## In10V18Sc3Ge24 [P6/mmm]
ML-DFT-r2SCAN results
unscreened plasma frequency: 1.77 eV

## amorphous Nb63Bi37 oxide
ML-r2SCAN with HSE06's shift results
remark: a learned potential made the glass; this method failed a lab check
predicted optical band gap E_g from the Tauc plot: 3.84 eV

## Hf13Yb [Fm-3c]
ML-DFT-PBEsol results
intrinsic resistivity at 300 K: 122 μΩ·cm

## ZnCu6Y2 [P-3m1]
ML-DFT-r2SCAN results
shear modulus μ: 24.3 GPa

## TaNaSeS [C2/c]
ML-r2SCAN+rVV10 results
shear modulus μ: 50 GPa

## Au3ScO6 [P-1], O vacancy
ML-DD-RSH-CAM results
remark: further charges may be stable
ε(0/−1) − E_v: 2.54 eV

## Cr2Sc2N3 [C2/m], neutral V(N), at the N-rich extreme
ML-DFT-r2SCAN results
formation energy E_f: 3.12 eV

## Tl3SbSe3 [P2_13], (201) slab
ML-DFT-r2SCAN results
E_vac − E_VBM: 4.81 eV